Rough figures, taken from calculations and perturbed at random

We ran approximate HSE06 hybrid DFT on C_Si-Al_Si in 3C-SiC (remark: Al_Si(0) may not be converged) and found that its pair binding energy ((Al_Si–C_Si)^• formed from Al_Si^× + C_Si^× + h⁺, energy released on pairing) is 0.62 eV. We ran approximate HSE06 hybrid DFT on Sr_Hf-C_O in HfO2 in Pca21 (remark: C_O–Sr_Hf(+5) has rearranged away from the named sites; C_O–Sr_Hf(+5) may not be converged; the host may rearrange around C_O(+6); C_O(+6) may not be converged) and found that its pair binding energy ((C_O–Sr_Hf)^••••• formed from C_O^•••••• + Sr_Hf′, energy released on pairing) is 1.65 eV. When Si_B-Al_B in h-BN is calculated with approximate HSE06 hybrid DFT, the (+/0) CTL above the VBM is 3.33 eV. We ran approximate HSE06 hybrid DFT on O on As's site next to a vacancy of As in zinc-blende AlAs in F-43m (remark: the host may rearrange around O_As–v_As(+2); the host may rearrange around O_As–v_As(+1); O_As–v_As can rearrange into a lower defect) and found that its (2+/+) CTL above the VBM is 1.12 eV.